Estimates, from a fitted model

Columns: ML-estimated modulus of compression [GPa]; ML-estimated Debye temperature [K]; ML-estimated thermal conductivity [W/m·K]; ML-estimated melting point [kelvins]; ML-estimated highest optical phonon frequency [cm⁻¹]
Sm2MnSe5Cl2O13 = 48.1 282 1.32 1000 824
SiC6N10 = 29.7 337 9.8 630 2465
Cd2Sn intermetallic = 45.9 176 37.8 520 109
CoO2(SN)2 = 23.0 271 3.37 650 1496
BiPbNO2 = 83 231 1.99 1100 677
EuGe2O2N2 = 98 390 5.7 1600 906
nickel rhodium phosphide Ni1.59Rh0.41P = 195 377 14.1 1400 417
ZnP2O4 = 38.8 345 2.57 810 1070
Sc2FeSi2Pt5 = 199 269 4.46 1700 362
cubic Ba0.42Ir4As9Pb3 [Im-3, cubic] = 115 235 2.69 1400 264
TmFe10Pt2 intermetallic = 152 329 13.4 1600 327
Ta0.17Ru0.83 intermetallic = 291 421 27.6 2300 243
Sr2ZrGeO6 = 173 542 4.76 2300 804
As0.03Rh2.97Hg = 200 285 35.1 1500 234
K2LaPtI3Cl4 = 16.7 134 0.51 810 287
Tm5.95Fe0.0425Cr0.8075As2.2 = 72 233 1.49 1800 224
AgMn intermetallic = 83 266 46.7 1300 197
Sr2BaCu2(BiO4)2 = 74 316 1.91 1500 601
tetragonal Cu2F7Na3 [I4/mmm, tetragonal] = 48.2 382 2.37 980 558
VCo intermetallic = 199 415 37.2 1800 236
NaSc3Mn6Mo3 = 103 349 10.9 1500 329
monoclinic hafnium carbide Hf6C5 [C2/m, monoclinic] = 223 487 35.8 3600 648
lanthanum telluride La7Te = 31.7 156 7.4 1400 127
Gd2Bi5 = 53 137 11.6 1100 122
cesium zinc oxide Cs2ZnO2 = 35.8 180 1.05 1000 572
cerium silicide CeSi6 = 98 448 9.9 1400 482
CeAu4Re12 intermetallic = 265 275 12.4 2300 247
KSmTiPdF10 = 39.8 286 1.23 940 693
AlB14Au = 195 884 33.2 1900 1150
calcium silicide Ca4Si5 = 59 436 8.4 1500 412
Pt(TeO4)2 = 121 429 12.9 1300 836
KBr0.93Cl0.07 = 15.5 172 2.69 970 134